# Properties predicted by machine learning (not simulated directly)

With ML-r2SCAN, we obtain for Ca3Co2Ga9 [Immm] a ρ of 5.78 g cm⁻³.